amorphous Al73Ta15Si12 oxide | ML-HSE06 hybrid DFT (remark: a learned potential made the glass) | estimated band gap including tail states: 5.17 eV
amorphous germanium-arsenic-selenium (23 at.% Ge, 14 at.% As and 63 at.% Se) | ML-HSE06 hybrid DFT (remark: a learned potential made the glass) | estimated electronic band gap ignoring tail states: 2.27 eV
amorphous Si85Ta15 oxide | ML-r2SCAN meta-GGA (remark: a learned potential made the glass) | estimated band gap including tail states: 4.47 eV
amorphous germanium-silicon-sulfur (20 at.% Ge, 33 at.% Si and 47 at.% S) | ML-HSE06 hybrid DFT (remark: a learned potential made the glass) | estimated electronic band gap ignoring tail states: 2.34 eV
amorphous Mg29.8Al19.1O36.3N14.8 | ML-r2SCAN meta-GGA (remark: a learned potential made the glass) | estimated band gap including tail states: 2.49 eV
amorphous Si22.2Mg14Sr2.7O61.1 | ML-r2SCAN meta-GGA (remark: a learned potential made the glass) | estimated band gap including tail states: 4.34 eV
amorphous gallium-arsenic-selenium-sulfur (9 at.% Ga, 12 at.% As, 51 at.% Se and 28 at.% S) | ML-HSE06 hybrid DFT (remark: a learned potential made the glass) | estimated electronic band gap ignoring tail states: 2.06 eV
amorphous Y21.1Si17.2O53.1N8.6 | ML-r2SCAN meta-GGA (remark: a learned potential made the glass) | estimated band gap including tail states: 3.82 eV
amorphous As82Mg18 oxynitride with 10% N | ML-r2SCAN meta-GGA (remark: a learned potential made the glass) | estimated band gap including tail states: 2.87 eV
amorphous silicon-arsenic-selenium (12 at.% Si, 33 at.% As and 55 at.% Se) | ML-r2SCAN+D3 (remark: a learned potential made the glass) | estimated electronic band gap ignoring tail states: 1.88 eV
amorphous Ge35Si15Se50 | ML-HSE06 hybrid DFT (remark: a learned potential made the glass) | estimated electronic band gap ignoring tail states: 1.96 eV
amorphous Al20Si14.5La2.6O62.9 | ML-r2SCAN meta-GGA (remark: a learned potential made the glass) | estimated band gap including tail states: 4.26 eV
amorphous Ga51Sr34Sc15 oxynitride with 16% N | ML-HSE06 hybrid DFT (remark: a learned potential made the glass) | estimated band gap including tail states: 3.61 eV
amorphous Al23.6Y10Sc6.4O60 | ML-r2SCAN meta-GGA (remark: a learned potential made the glass) | estimated band gap including tail states: 4.24 eV
amorphous germanium-silicon-selenium (40 at.% Ge, 5 at.% Si and 55 at.% Se) | ML-r2SCAN+D3 (remark: a learned potential made the glass) | estimated electronic band gap ignoring tail states: 1.64 eV
amorphous Ge31.3Sc2.9Al1.8O52.5N11.5 | ML-HSE06 hybrid DFT (remark: a learned potential made the glass) | estimated band gap including tail states: 3.79 eV
amorphous germanium-arsenic-antimony-tellurium-sulfur (10 at.% Ge, 21 at.% As, 20 at.% Sb, 34 at.% Te and 15 at.% S) | ML-HSE06 hybrid DFT (remark: a learned potential made the glass) | estimated electronic band gap ignoring tail states: 1.50 eV
amorphous La17.9Si13.1Al6.4O62.6 | ML-r2SCAN meta-GGA (remark: a learned potential made the glass) | estimated band gap including tail states: 4.45 eV
amorphous silicon-arsenic-antimony-tellurium-sulfur (9 at.% Si, 24 at.% As, 29 at.% Sb, 6 at.% Te and 32 at.% S) | ML-r2SCAN+D3 (remark: a learned potential made the glass) | estimated electronic band gap ignoring tail states: 1.43 eV
amorphous Mg38.4Ga4.2Ti4.2O53.2 | ML-r2SCAN meta-GGA (remark: a learned potential made the glass) | estimated band gap including tail states: 3.35 eV
amorphous Si20.6La17.5O50.7N11.1 | ML-r2SCAN meta-GGA (remark: a learned potential made the glass) | estimated band gap including tail states: 3.55 eV
amorphous Se78Ta22 oxynitride with 29% N | ML-r2SCAN meta-GGA (remark: a learned potential made the glass) | estimated band gap including tail states: 2.16 eV
amorphous Si83Y13Al4 oxide | ML-r2SCAN meta-GGA (remark: a learned potential made the glass) | estimated band gap including tail states: 4.90 eV
amorphous Si21Sb20Se41S18 | ML-HSE06 hybrid DFT (remark: a learned potential made the glass) | estimated electronic band gap ignoring tail states: 2.43 eV
amorphous Al30.5Si5.6Y4O53.2N6.6 | ML-r2SCAN meta-GGA (remark: a learned potential made the glass) | estimated band gap including tail states: 3.64 eV
amorphous Si27Mg12.7O47.7N12.7 | ML-r2SCAN meta-GGA (remark: a learned potential made the glass) | estimated band gap including tail states: 3.57 eV
amorphous Si26.7Mg9.9O63.4 | ML-HSE06 hybrid DFT (remark: a learned potential made the glass) | estimated band gap including tail states: 5.57 eV
amorphous arsenic-antimony-tellurium-selenium (17 at.% As, 9 at.% Sb, 58 at.% Te and 16 at.% Se) | ML-HSE06 hybrid DFT (remark: a learned potential made the glass) | estimated electronic band gap ignoring tail states: 1.31 eV
amorphous Mg22.3Si11.5Ta6O60.2 | ML-HSE06 hybrid DFT (remark: a learned potential made the glass) | estimated band gap including tail states: 5.25 eV
amorphous germanium-arsenic-antimony (8 at.% Ge, 10 at.% As and 82 at.% Sb) | ML-HSE06 hybrid DFT (remark: a learned potential made the glass) | estimated electronic band gap ignoring tail states: 1.26 eV
amorphous germanium-silicon-selenium-sulfur (35 at.% Ge, 14 at.% Si, 37 at.% Se and 14 at.% S) | ML-HSE06 hybrid DFT (remark: a learned potential made the glass) | estimated electronic band gap ignoring tail states: 2.05 eV
amorphous SbS3 | ML-HSE06 hybrid DFT (remark: a learned potential made the glass) | estimated electronic band gap ignoring tail states: 1.96 eV